A fitted model's guesses for possibly hypothetical materials (not calculations):

ML-r²SCAN run on SrCaLaTaO6 (Pc) finished: high-frequency relative permittivity = 4.1